Values estimated by a neural network for real and hypothetical materials (not calculations).

With ML-r²SCAN, we obtain for orthorhombic LiYO2 in Pnma a strongest infrared line's intensity of 755 km/mol.

With ML-r2SCAN+U and HSE06, we obtain for trigonal Ca3NiNb2O9 in P-3m1 a strongest infrared line's intensity of 3744 km/mol.

With ML-r²SCAN, we obtain for tetragonal MgZr(AsO4)2 in I4_1/a a strongest infrared line's intensity of 2845 km/mol.

With ML-r2SCAN+U and HSE06, we obtain for triclinic MgTcO3 in P-1 a strongest infrared line's intensity of 879 km/mol.

Calculations on RaLa2O4 in P-1 with ML-r²SCAN yield a strongest infrared line's intensity of 1138 km/mol.

With ML-r²SCAN, we obtain for rhombohedral LuNaO2 in R-3m a strongest infrared line's intensity of 1564 km/mol.

Calculations on trigonal SnSb4Se5S2 in P-3m1 with ML-r2SCAN+rVV10 and r2SCAN yield a strongest infrared line's intensity of 6160 km/mol.

Calculations on monoclinic Sr2SiCO6 in P2_1/c with ML-r²SCAN yield a strongest infrared line's intensity of 1678 km/mol.

With ML-r²SCAN, we obtain for orthorhombic Zn3Si2O7 in Ima2 a strongest infrared line's intensity of 1139 km/mol.

Calculations on hexagonal NaSrP in P-62m with ML-r2SCAN+rVV10 and r2SCAN yield a strongest infrared line's intensity of 434 km/mol.

Calculations on monoclinic TiCu2O6 in C2/m with ML-r2SCAN+U and HSE06 yield a strongest infrared line's intensity of 3201 km/mol.

With ML-r²SCAN, we obtain for GaP3O9 in P-1 a strongest infrared line's intensity of 1627 km/mol.

With ML-r²SCAN, we obtain for Ga2OF4 in C2/c a strongest infrared line's intensity of 391 km/mol.

Calculations on AgAuF4 in I4/mcm with ML-r²SCAN yield a strongest infrared line's intensity of 330 km/mol.

With ML-r²SCAN, we obtain for hexagonal KLiBeF4 in P6_3 a strongest infrared line's intensity of 763 km/mol.

Calculations on orthorhombic Ra5B3P2BrO14 in C222_1 with ML-r²SCAN yield a strongest infrared line's intensity of 3181 km/mol.